Estimated by a model fitted to DFT

Formula & Space group & System & Method & Result \\
\hline
rutile SnO2 & - & copper interstitial paired with a hydrogen atom at an interstitial site & ML-HSE06 & binding energy (positive if they attract) (between neutral defects) 0.01 eV \\
diamond cubic Si & - & nearest-neighbor pair of a Co atom at an interstitial site and interstitial Cl & estimated HSE06 & binding energy at E_F = mid-gap 0.01 eV \\
BN & F-43m & complex of one C atom in place of a host N atom and Si on the B sublattice at nearest-neighbour separation & ML-predicted HSE06 & pair binding energy for a Fermi level at mid-gap 1.02 eV \\
ferroelectric orthorhombic HfO2 & - & Cr_i-O_i pair & ML-predicted HSE06 & binding energy (Fermi level at mid-gap) 1.22 eV \\
alpha-quartz SiO2 & P3221 & Ba substituting for Si next to interstitial Na & ML-predicted HSE06 & association energy for Ba_Si(0) + Na_i(+1) → Ba_Si–Na_i(+1) 1.22 eV \\
4H-SiC & - & defect pair of bismuth replacing silicon and vanadium replacing silicon & estimated HSE & binding energy (positive if they attract) (Bi_Si(+1) + vanadium_Si(-1) → Bi_Si–vanadium_Si(0)) 0.66 eV \\
zinc-blende ZnS & F-43m & Cu_i interstitial beside an Ag_Zn substitution & estimated HSE06 & defect-pair binding energy for Ag_Zn(-1) + Cu_i(-1) → Ag_Zn–Cu_i(-2) -0.08 eV \\
2H-WSe2 & P63/mmc & Ca at a site normally held by W next to an interstitial H atom & surrogate HSE06 & binding energy associated with Ca_W(0) + H_i(+1) → Ca_W–H_i(+1) 0.69 eV \\
wurtzite GaN & - & complex of phosphorus replacing a gallium atom and a phosphorus atom occupying a gallium site & estimated HSE06 & binding energy of the pair in charge state +2 0.97 eV \\
wurtzite AlN & - & As_Al-Y_Al pair & surrogate HSE06 & charge-conserving binding energy for As_Al(-2) + Y_Al(0) → As_Al–Y_Al(-2) 0.62 eV \\
rhombohedral LaAlO3 & R-3c & yttrium at a lanthanum site beside lutetium at a lanthanum site & ML-estimated HSE06 & energy released by the reaction Lu_La(0) + Y_La(0) → Lu_La–Y_La(0) -0.01 eV \\
anatase TiO2 & - & complex of beryllium replacing a titanium atom and a silicon atom occupying a titanium site & ML-estimated HSE06 & charge-neutral pair binding energy 0.59 eV \\